- monoclinic O3Tb2, v_Tb center: ML-r²SCAN with HSE06 band edges (remark: further charges may be stable; 4f levels left out) (0/1+) CTL above the VBM 0.9 eV
- Al4Ta5W (space group P4/mmm, No. 123): ML-r2SCAN predicted energy band gap 0.0 eV
- GaO3Y (space group Pnma, No. 62), v_Ga^{0} center, Ga-rich: ML-r2SCAN formation energy E_f 9.5 eV
- MoSe2 monolayer/TaC (100): ML-r²SCAN+rVV10 with HSE06 band edges (remark: this method failed a lab check) n-SBH 0.3 eV
- Al27IrMoZn2 (space group C2/m, No. 12), (4 0 -1) slab: an ML model of the study of adsorption in HSE06 (starting from r²SCAN's structures) HSE06-calculated hydrogen adsorption energy ΔE_H -0.3 eV
- Al16Hf6Ni7 (space group Fm-3m, No. 225): ML-r²SCAN, quasi-harmonic to first order r2SCAN-calculated average linear thermal expansivity at T = 300 K 9 ppm/°C
- CrMgS4Sc (space group Imma, No. 74): ML-r²SCAN+rVV10 electron effective mass m* 0.8 m_e
- Ag2As4CsIn9S4Se9 (space group Ama2, No. 40), (1 1 0) slab: ML-r2SCAN surface energy per unit area 0.3 J/m^2